# Approximate values from a learned model for possibly hypothetical materials (not calculations)

cubic BaSe(100) covered by orthorhombic CuSe2(001) was studied in ML-r2SCAN+rVV10 (remark: this method failed a lab check), where its W_sep equals 0.50 J/m².

glassy Zn17.6Sn11Ge10.6O60.8 was studied in ML-r2SCAN+rVV10 (remark: a learned potential made the glass), where its ρ equals 5.60 g cm⁻³.

Cd2SeTe(001) with a Pd3Pb overlayer was studied in ML-r2SCAN, where its interface energy equals 0.50 J/m².

monolayer PbI2 on Ti(0001) was studied in ML-r2SCAN+rVV10, where its work of adhesion W_adh for rigid separation equals 3.08 J/m².